# Machine-learning estimates for materials that may not exist

At the ML-r2SCAN+rVV10 level, the Ta3SeI7 bilayer (remark: this method failed a lab check) shows a work of separation of 0.264 J/m².
At the ML-r2SCAN+rVV10 level, the ScAgP2Te6 bilayer (remark: this method failed a lab check) shows a work of separation of 0.283 J/m².
At the ML-r2SCAN+rVV10 level, bilayer NbTe2Br2 (remark: this method failed a lab check) shows a work of separation of 0.239 J/m².
At the ML-r2SCAN+rVV10 level, bilayer NbTe2Br2 (group 12) (remark: this method failed a lab check) shows a work of separation of 0.239 J/m².
According to ML-r2SCAN+rVV10, the RhCoSe4 bilayer (remark: this method failed a lab check) has a work of separation of 0.680 J/m².
According to ML-r2SCAN+rVV10, the Ta2CoS6 bilayer (remark: this method failed a lab check) has a work of separation of 0.346 J/m².
According to ML-r2SCAN+rVV10, the CuBiAs2Se6 bilayer (remark: this method failed a lab check) has a work of separation of 0.301 J/m².
At the ML-r2SCAN+rVV10 level, bilayer LiAlP2S6 (remark: this method failed a lab check) shows a work of separation of 0.230 J/m².
At the ML-r2SCAN+rVV10 level, the ScCl3 bilayer (remark: this method failed a lab check) shows a work of separation of 0.162 J/m².
According to ML-r2SCAN+rVV10, bilayer CdBiP2Se6 (remark: this method failed a lab check) has a work of separation of 0.257 J/m².
At the ML-r2SCAN+rVV10 level, the SbS2 bilayer (remark: this method failed a lab check) shows a work of separation of 0.318 J/m².
According to ML-r2SCAN+rVV10, bilayer SrCl(OH) (remark: this method failed a lab check) has a work of separation of 0.420 J/m².